The numbers that follow are not calculations or measurements: all are machine-learned estimates of what the specified method would give. Some random noise has been added.

For a film of Sn (100) on OsB2 (210) with 2.5 atoms/nm² of magnesium at the interface (remark: this method has passed no lab check, and failed one on pairs that react), the ML-r²SCAN+rVV10 work of separation after relaxation is 1.66 J/m².
The predicted binding energy Eb (neutral pair from neutral constituents, isolated defects minus complex) for a nearest-neighbor B_Ge–Ga_Si pair in zinc-blende SiGe (ordered arrangement of the alloy atoms), using ML-HSE06 hybrid DFT, is about 0.3 eV.
The ML-HSE06 hybrid DFT data give the binding energy (energy released on pairing) for neutral defects for In on Ga's site next to Si on O's site in β-Ga2O3 (C2/m) as -0.46 eV.
As for Cr at an interstitial site next to a W substitutional on Ge in zincblende SiGe (F-43m, #216, alloy with ordered site occupancy), the binding energy (positive if they attract) (between neutral defects) with ML-HSE06 hybrid DFT comes out at 2.1 eV.
Turning to the Rh (111)/Pt-terminated PtCoO2 (0001) stack with fluorine at a coverage of 0.86 ML between the layers (remark: not checked against measurements), the ML-r2SCAN meta-GGA relaxed work of separation amounts to 2.2 J/m².
Checked the ML-HSE06 hybrid DFT pair binding energy (neutral pair from neutral constituents, > 0 is attractive) for the complex formed by phosphorus substituting for carbon and an interstitial palladium atom in zinc-blende silicon carbide and got 1.3 eV.
Applied to a single zinc interstitial bound to a vacancy decorated with one S on adjacent substitutional sites in diamond cubic Si (Fd-3m), ML-HSE06 hybrid DFT gives the interstitial detachment energy (cost of moving the added interstitial far from the cluster, all species neutral) as 4.7 eV.
The ML-r2SCAN meta-GGA data give the dopant segregation energy for an interface between In and Ge (110) containing an extra lithium atom between lattice sites (remark: an idealized interface) as -0.7 eV.
Next is an In–Pt defect pair (In(Ge)–Pt(Ge)) in zinc blende SiGe (an ordered alloy), where ML-HSE06 hybrid DFT puts the complex binding energy (neutral defects, positive = bound) at 0.3 eV.
Evaluating the impurity-modified work of separation for In (101) on LiNbO3 (11-20) with a sheet density of 2.4e14 fluorine atoms per cm² trapped beneath the film (remark: this method failed a lab check: a work of adhesion's change between two substrates) with ML-r²SCAN+rVV10 gives 1.0 J/m².
The table lists the ML-r2SCAN meta-GGA relaxed separation work (lower of the values for leaving the impurity on the film or on the substrate) for the Rh (111)-on-rutile-structured TiO2 (110) interface carrying 3.9e14 atoms/cm² of hydrogen (remark: not checked against measurements) as 0.9 J/m².
The ML-HSE06 hybrid DFT data give the E_bind (neutral pair from neutral constituents, positive if bound) for substitutional antimony complexed with substitutional tungsten in diamond cubic Si as 1.25 eV.
Within the ML-r2SCAN meta-GGA approximation, the interface segregation energy (lowest-energy interface site minus semiconductor bulk site) for beryllium at a site normally held by Si sitting between the TiOs (relaxed from COD 1537945) film and the Si (111) surface (remark: an idealized interface) takes the value -1.56 eV.
Here the film-substrate work of separation (including relaxation, with the impurity remaining on the surface where it is more stable) for Ag (111)/Hf-terminated HfB2 (0001) with 10.1 atoms/nm² of sulfur between film and substrate (remark: this method has passed no lab check, and failed one on pairs that react) is given by ML-r²SCAN+rVV10 as 1.0 J/m².
With the ML-r2SCAN meta-GGA functional, the segregation energy (best interface site versus semiconductor bulk, negative values favour pile-up) for the Re (hcp)/Ge (110) interface with arsenic on the Ge sublattice (remark: an idealized interface) works out to -1.4 eV.
Here the interfacial dopant segregation energy for an interface between a-Ga2O3 and Si3Ge (001) containing an interstitial zinc atom (remark: an idealized interface; a learned potential made the glass) is given by ML-r2SCAN meta-GGA as -2.2 eV.
